Surrogate-model predictions

SiC, P_i in the +1 charge state, 4H by ML-predicted r2SCAN => long-range migration barrier 1.76 eV